Machine-learning estimates, not calculations

I4̄2m V₃S(110)/Fm3̄m NdSe(100) interface
functional: ML-estimated r²SCAN+rVV10
work of separation: 1.85 J/m²

Im-3m Mo(100) on Fd-3m Ge(110)
functional: ML-estimated r²SCAN+rVV10
remark: this method failed a lab check: work of separation
work of separation: 3.71 J/m²

Fm3̄m Pd(111)/I4/mcm W₅Si₃(110) interface
functional: ML-estimated r²SCAN+rVV10
work of separation: 4.89 J/m²

P6₃/mmc Hf(0001)/Im3̄m K(111) interface
functional: ML-estimated r²SCAN+rVV10
work of separation: 0.97 J/m²